Estimated by a model fitted to DFT

diamond cubic Si [Fd$\bar{3}$m, no. 227], pair made of an interstitial vanadium atom and an interstitial O atom by ML-estimated DFT-HSE06 => binding energy (positive if they attract) (O_i(0) + vanadium_i(+1) → O_i–vanadium_i(+1)) 0.79 eV